Machine-learning estimates, not calculations

estimated r²SCAN+rVV10 predicts that HoRh(110) on rubidium telluride (110) (remark: this method failed a lab check: work of separation) has a work of interfacial separation of 0.76 J/m^2.

estimated r²SCAN+rVV10 gives lead metaantimonate (112̄0) on barium metasilicate (001) a work of interfacial separation of 1.29 J/m^2.

estimated r²SCAN+rVV10 predicts that bismuth(0001) on top of titanium disilicide (001) (C49 type) (remark: this method has passed no lab check, and failed one on pairs that react) has a work of separation (WoS) of 0.76 J/m^2.

estimated r²SCAN+rVV10 predicts that fcc cobalt(111) on Pt₃Si(111̄) has a work of interfacial separation of 3.92 J/m^2.

estimated r²SCAN+rVV10 gives nickel carbide (011̄2) on lanthanum vanadate (011) (remark: this method failed a lab check: work of separation) a work of interfacial separation of 1.04 J/m^2.

estimated r²SCAN+rVV10 predicts that iridium(110) on rhodium silicide (110) has a work of interfacial separation of 4.57 J/m^2.

estimated r²SCAN+rVV10 gives Cmcm ScSi(001) on Im-3m Na(110) a work of interfacial separation of 0.87 J/m^2.

estimated r²SCAN+rVV10 predicts that Nb₃B₂(100) on beryllium sulfide (111)A (remark: this method failed a lab check: work of separation) has a work of interfacial separation of 3.21 J/m^2.

estimated r²SCAN+rVV10 gives B₁₃C₂(0001) on MgPSe₃(0001) (remark: this method failed a lab check: work of separation) a work of interfacial separation of 1.69 J/m^2.

estimated r²SCAN+rVV10 gives Co₂Al₉(001) on barium hydride chloride (101) (remark: this method failed a lab check: work of separation) a work of interfacial separation of 0.85 J/m^2.

estimated r²SCAN+rVV10 gives YAg(110) on HoMg(100) a work of interfacial separation of 1.99 J/m^2.

estimated r²SCAN+rVV10 gives LaCu₂(101̄0) on YCuS₂(001) (remark: this method failed a lab check: work of separation) a work of interfacial separation of 1.32 J/m^2.

estimated r²SCAN+rVV10 predicts that MgPd(111) on ruthenium(101̄0) has a work of interfacial separation of 3.44 J/m^2.

estimated r²SCAN+rVV10 gives vanadium diboride (101̄2) on palladium diantimonide (100) a work of interfacial separation of 2.28 J/m^2.

estimated r²SCAN+rVV10 predicts that ferroelectric orthorhombic hafnium oxide (100) on calcium pyrovanadate (101) has a work of interfacial separation of 1.17 J/m^2.

estimated r²SCAN+rVV10 gives niobium arsenide (101) on MgAg(100) a work of interfacial separation of 2.04 J/m^2.

estimated r²SCAN+rVV10 predicts that silver(100) on Ca₂PI(0001) (remark: this method failed a lab check: work of separation) has a work of interfacial separation of 0.35 J/m^2.

estimated r²SCAN+rVV10 predicts that ruthenium dioxide (101) on Sr₃P₂O₈(0001) (remark: this method failed a lab check: work of separation) has a work of interfacial separation of 0.66 J/m^2.

estimated r²SCAN+rVV10 gives sodium arsenide (101̄0) on magnesium titanate (0001) a work of interfacial separation of 1.49 J/m^2.

estimated r²SCAN+rVV10 predicts that thallium bismuth sulfide (0001) on cesium hexachloroplumbate(IV) (111) has a work of interfacial separation of 0.21 J/m^2.

estimated r²SCAN+rVV10 predicts that Pm-3m LaPb3(111) on R-3m PtTe(0001) has a work of interfacial separation of 0.98 J/m^2.

estimated r²SCAN+rVV10 gives RbHgF₃(110) on beryllium oxide (112̄0) a work of interfacial separation of 1.15 J/m^2.

estimated r²SCAN+rVV10 predicts that triclinic HZO(001) [baddeleyite (001)] on titanium trisulfide (001) has a work of interfacial separation of 0.33 J/m^2.

estimated r²SCAN+rVV10 gives GST(0001) on BaCu₂Se₂(100) a work of interfacial separation of 0.57 J/m^2.